Estimated by a model fitted to DFT

We ran surrogate r2SCAN+rVV10 on Ag2BaSnS4(001) (I222) with a BiF3(100) (Pnma) overlayer and found that its work of separation is 0.57 J/m².